film of tetragonal Ba2OTe(001) on cubic RuS2(100) / ML-r²SCAN+rVV10 with HSE06 band edges / VBO (Ba2OTe relative to RuS2) 0.60 eV
C6H2CdO4S [P-1, no. 2] / ML-HSE06 / predicted E_gap 3.81 eV
Ta4ReC5 [I4/m] / ML-r2SCAN / shear modulus G 220 GPa
Pd2Zn2Ca3 [Cmmm, no. 65] / ML-r2SCAN / Drude plasma frequency 4.51 eV